Be6MgC2N2 (I4/mmm, no. 139)
functional: ML-r²SCAN
conduction-band density-of-states effective mass: 0.66 mₑ